Estimates from a network trained on simulations for possibly hypothetical materials (not calculations).

Compound, Symmetry, Theory, Linear pressure coefficient of Eg [meV/GPa]
CdInSbSe, "P63cm, hexagonal", ML-r2SCAN+rVV10, 63